Neural-network predictions for materials that may not exist

According to ML-r²SCAN, V3Ir on 3C-SiC(110) has an interface energy of 2.35 J/m².

According to ML-HSE06 on a learned potential's paths, migration of the Br vacancy in Cs5AtBr4 (Immm) (ion charge: -1, path: the easiest) has a barrier height for migration of 0.55 eV.

At the ML-r²SCAN level, Na6OTeI2 (Fm-3m) shows an effective hole mass of 3.18 m_e.

According to ML-r2SCAN+rVV10, La8Ni3AsPt3S4 (C2/m) has a formation energy from the elements of -1.55 eV atom⁻¹.

According to ML-r2SCAN+rVV10, R-3m MgCN2(01-12) on R3c Ag3AsSe3(11-20) (remark: this method failed a lab check) has a work of separation of 0.38 J/m².

At the ML-r²SCAN level, Y3Co2Ni (P4/mmm) shows a formation energy from the elements of -0.17 eV atom⁻¹.

At the ML-r²SCAN level, amorphous Si66Ta19Y15 oxide (remark: a learned potential made the glass) shows a ΔE_f of -3.04 eV atom⁻¹.

According to an ML model of the study of adsorption in HSE06 (starting from r2SCAN's structures), the (2 1 0) surface of Rb2CrO4 (Pnma) has a hybrid-DFT (HSE06) adsorption energy for *H of -0.40 eV.

According to ML-r2SCAN+rVV10 with HSE06 band edges, Co(10-10)/ML SnSe2 (remark: this method failed a lab check) has an n-SBH of 0.33 eV.

According to ML-r2SCAN+rVV10, Ba and Y on each other's sites in BaY2S4 (Pnma) (charge: 0) has an E_f (close antisite pair) of 2.21 eV.

According to ML-r²SCAN, YAgSiS4 (P2_1/m) has an effective hole mass of 1.15 m_e.

At the ML-r2SCAN with hybrid band edges level, the interface between a-Zr0.7Be0.3O1.7 and GaN (remark: a learned potential made the glass; this method failed a lab check) shows a conduction-edge offset (insulator relative to the semiconductor) of 1.55 eV.

According to ML-r²SCAN, IrGe2 (P42/mmc) has a shear modulus μ of 35.0 GPa.

At the ML-r2SCAN with HSE06 band edges level, Sn(La) in La2Ag2O2TeSe (P4mm) (remark: further charges may be stable) shows a charge-state transition level (0/-1) referenced to the VBM of 0.24 eV.

According to ML-r²SCAN, Sr3Sc3Zn7Pd5 (C2/m) has an estimated bandgap of 0.00 eV.

According to ML-HSE06, on the structure from r2SCAN+U, TbFeO3 (R3c) has a high-frequency dielectric constant of 4.85.

According to ML-r²SCAN, W3Ta on amorphous HfSiO4 (remark: a learned potential made the glass) has a work of separation W_sep without relaxation of 2.01 J/m².

At the ML-r2SCAN+D3 level, Ge20As36Te40Se4 glass (remark: a learned potential made the glass) shows an estimated bandgap without tail states of 1.08 eV.

At the ML-r²SCAN level, a NbAu2/ZnTe(001) Schottky contact shows an interface energy of 1.11 J/m².

At the ML-r²SCAN level, Ti2TaCN2 (P6_3/mmc) shows a formation energy from the elements of -1.48 eV atom⁻¹.

According to ML-HSE06 + SOC, Al0.125Ga0.875As/AlAs0.9375P0.0625 on GaAs(001) (remark: this method failed a lab check) has a conduction-band edge of the second layer above that of the first layer of -0.01 eV.

According to ML-r²SCAN, the (0001) surface of Ta3Cr8Ga (R3m) has a r²SCAN ΔE_ads(C) of 0.84 eV.

According to ML-r2SCAN with HSE06 band edges, a Sc3In/3C-SiC(001) Schottky contact (remark: this method failed a lab check) has an n-SBH of 0.23 eV.

According to ML-r2SCAN+rVV10, Zn2PbO4 (Imma) has a bulk modulus B of 150 GPa.